ML-r2SCAN+rVV10 gives a neutral Ir vacancy in MnIrSn (Cmcm) (Ir-rich) an E_form of 1.40 eV.
ML-r2SCAN+U predicts that a neutral O vacancy defect (VO) in FeCrO3 (No. 33) (at the O-rich extreme) has an E_form of 4.53 eV.
ML-DFT-r2SCAN predicts that a neutral Ga vacancy defect (VGa) in Ba2GaTaSe6 (No. 225) (at the Ga-rich extreme) has an E_form of 2.55 eV.
ML-DFT-r2SCAN predicts that a neutral Rb vacancy defect (VRb) in Rb2SrLiInF8 (No. 2) (at the Rb-rich extreme) has an E_form of 7.26 eV.
ML-DFT-r2SCAN gives a neutral N vacancy defect (VN) in MgCrN2 (No. 166) (at the N-rich extreme) an E_form of 0.54 eV.
ML-DFT-r2SCAN gives a neutral O vacancy defect (VO) in Y6Zr2Al2Ge3Pb3O28 (No. 2) (at the O-rich extreme) an E_form of 1.73 eV.
ML-DFT-r2SCAN gives a neutral O vacancy defect (VO) in GaTiTaO6 (No. 102) (at the O-rich extreme) an E_form of 5.22 eV.
ML-DFT-r2SCAN predicts that a neutral Au vacancy in TiZn3P2Au3 (C222) (Au-rich) has an E_form of 0.58 eV.
ML-DFT-r2SCAN gives a neutral S vacancy defect (VS) in Ba3(PS4)2 (No. 14) (at the S-rich extreme) an E_form of 1.41 eV.
ML-DFT-r2SCAN predicts that a neutral Ta vacancy defect (VTa) in TaGa2 (No. 181) (at the Ta-rich extreme) has an E_form of 1.20 eV.
ML-r2SCAN+rVV10 predicts that a neutral Ge vacancy defect (VGe) in GeSe (No. 62) (at the Ge-rich extreme) has an E_form of 1.34 eV.
ML-DFT-r2SCAN gives a neutral Y vacancy defect (VY) in Na5Y5Te12W8S20O30 (No. 5) (at the Y-rich extreme) an E_form of 9.31 eV.
ML-r2SCAN+rVV10 predicts that a neutral Al vacancy defect (VAl) in Al4As3P (No. 215) (at the Al-rich extreme) has an E_form of 4.98 eV.
ML-DFT-r2SCAN predicts that a neutral Au vacancy in CaAu2Si2 (I4/mmm) (Au-rich) has an E_form of 0.97 eV.
ML-r2SCAN+rVV10 gives a neutral S vacancy defect (VS) in Bi3ScS6 (No. 148) (at the S-rich extreme) an E_form of 2.02 eV.
ML-DFT-r2SCAN gives a neutral O vacancy defect (VO) in Sr2GeTiO6 (No. 2) (at the O-rich extreme) an E_form of 4.78 eV.